Values estimated by a neural network for possibly hypothetical materials (not simulated directly)

[ML-r2SCAN with HSE06 band edges] interface between La3Sn7 and SiGe(001) (remark: this method failed a lab check): electron barrier = 0.5 eV